# Learned estimates of DFT results (not calculations)

With ML-r²SCAN, we obtain for La2AgAu4Mo3 (P-4m2) a free-carrier plasma energy without interband screening of 3.2 eV.

Calculations on CaScCo4Ge4 (P4/mmm) with ML-r²SCAN yield an average interband dielectric loss factor ε″ over the 800–2500 nm band of 29.

With ML-r²SCAN, we obtain for Ca10TeSe3N4 (C2/m, no. 12) an effective longitudinal optical phonon frequency of 39 meV.

With ML-r2SCAN+rVV10, we obtain for FeAgAsCl (R-3m) a maximum magnetic moment on an individual atom of 3.0 Bohr magnetons.

Calculations on Li2YLa9 (R-3m, no. 166) with ML-r²SCAN yield a dip position in the reflection spectrum of 611 nm.

With ML-r²SCAN, we obtain for WPd4Cu4 (R3m, no. 160) a mean sound speed of 2.6 km s⁻¹.

Calculations on Ag4(YO4)Te (P2_13, no. 198) with ML-r2SCAN+rVV10 yield a crystallographic density Dx of 7.4 g cm⁻³.

With ML-r2SCAN+rVV10, we obtain for C12H14BrSi3 (P-1, no. 2) a crystallographic density Dx of 1.6 g cm⁻³.